| formula | theory | remark | work of separation [J m-2] |
|---|---|---|---|
| monoclinic HZO(001) [ferroelectric hafnia (100)] grown on trigonal SrMg2As2(10-11) | ML-r²SCAN+rVV10 | this method failed a lab check | 0.87 |
| cubic osmium monosilicide (100) grown on hexagonal beryllium oxide (11-20) | ML-r²SCAN+rVV10 | this method failed a lab check | 0.94 |
| cubic hafnium nitride (100) grown on hexagonal dihafnium sulfide (0001) | ML-r²SCAN+rVV10 | this method failed a lab check | 3.08 |
| tetragonal NbPd3(001) grown on cubic barium fluoride (111) | ML-r²SCAN+rVV10 | this method failed a lab check | 0.94 |
| rhombohedral titanium(III) oxide (0001) grown on tetragonal HgCdTe2(100) [zincblende (110)] | ML-r²SCAN+rVV10 | this method failed a lab check | 1.28 |
| bcc sodium(111) grown on cubic rubidium hexachloroplatinate (100), coincidence cell 4 | ML-r²SCAN+rVV10 | this method failed a lab check | 0.63 |
| I4/mmm WSi2(101) on P4/mmm FePt(001), fit 2 | ML-r²SCAN+rVV10 | this method failed a lab check | 4.27 |
| CsCl-type PrCd(100) grown on orthorhombic AlInN2(100) [wurtzite (11-20)] | ML-r²SCAN+rVV10 | this method failed a lab check | 2.85 |
| hexagonal niobium diselenide (0001) grown on tetragonal InGaP2(100) [zincblende (110)] | ML-r²SCAN+rVV10 | this method failed a lab check | 0.37 |
| tetragonal Sr4P2O(001) grown on monoclinic tantalum diantimonide (10-1) | ML-r²SCAN+rVV10 | this method failed a lab check | 0.77 |
| hexagonal gallium nitride (11-20) grown on tetragonal copper gallium sulfide (101) | ML-r²SCAN+rVV10 | this method failed a lab check | 0.91 |
| perovskite yttrium scandate (100) grown on cubic cesium fluoride (100) | ML-r²SCAN+rVV10 | this method failed a lab check | 0.66 |
| orthorhombic ZrPtGe(100) grown on orthorhombic Sr2SnS4(010) | ML-r²SCAN+rVV10 | this method failed a lab check | 2.24 |
| rhombohedral gallium oxide (01-12) grown on cubic strontium sulfide (100) | ML-r²SCAN+rVV10 | this method failed a lab check | 0.94 |
| Pmc21 AlGaN2(100) [wurtzite (11-20)] on F-43m BeTe(110) | ML-r²SCAN+rVV10 | this method failed a lab check | 0.92 |
| P4/nmm LaCuOS(102) on Im-3 IrP3(110), fit 2 | ML-r²SCAN+rVV10 | this method failed a lab check | 1.35 |